Neither calculated nor measured, every value below is a machine-learned model's estimate of what the named method would find. Some random noise has been added.

The ML-r²SCAN functional places the segregation energy (minimum dopant energy over interface sites minus its energy within the semiconductor) for HfGe (FeB type) on Si(110) with zinc at a site normally held by Si at the interface (remark: an idealized interface) at -1.98 eV.
The ML-r²SCAN result for the bulk-to-interface transfer energy (dopant energy at the best interface site minus that in the semiconductor) of an interstitial tungsten atom located at the Ge(111)/CoSi2 boundary (remark: an idealized interface) is about -4.1 eV.
Density functional theory with ML-r²SCAN puts the energy of segregation (dopant at the optimal interface site minus dopant in the semiconductor) for interstitial ruthenium at the interface between Rh2Ge and Si(001) (remark: an idealized interface) at -2.49 eV.
Question: For NiSi (MnP type) on Ge(110) with the N_Ge substitutional defect at the interface (remark: an idealized interface), what is the interface segregation energy (referenced to the dopant inside the semiconductor, negative if the best interface site attracts it) in ML-r²SCAN? Answer: -1.6 eV.
What does ML-r²SCAN give for the interface segregation energy of a substitutional tellurium atom at the interface that Si(111) forms with TaB2 (remark: an idealized interface)? about -1.7 eV.
ML-r²SCAN puts the segregation energy (dopant energy at the best interface site minus that inside the semiconductor) for an interstitial manganese atom at an interface site in the NiSi2/Ge(110) stack (remark: an idealized interface) at about -3.7 eV.
System: substitutional sulfur on the Si site located at the SiGe(110)/TaSi2 (CrSi2 type) boundary (remark: an idealized interface); functional: ML-r²SCAN; dopant segregation energy (positive if the dopant prefers the semiconductor interior to every interface site): about -2.73 eV.
Density functional theory with ML-r²SCAN puts the interface segregation energy for a substitutional zinc atom where Pd meets Si(110) (remark: an idealized interface) at about -1.6 eV.
